Machine-learning estimates for real and hypothetical materials

crystal & symmetry & method & remark & result \\
\hline
Ru$_2$VIn & Fm$\bar{3}$m & ML-r2SCAN & - & ε$_2$ at 0.5 eV excluding the intraband (Drude) term 9.7 \\
TbFeAl2 & Cmcm & ML-r2SCAN & 4f moments left out & magnitude of the spin polarisation P at the Fermi energy 17.7 % \\
Ca$_2$PdAuN & P4/mmm & ML-r2SCAN & - & absorption cross section per unit volume of a small sphere in water from 400 to 700 nm 24.6 μm²/μm³ \\
VH$_2$(111)/SrSi$_6$N$_8$(100) interface & - & ML-r²SCAN+rVV10 with HSE06 band edges & this method failed a lab check & p-type barrier height 2.47 eV \\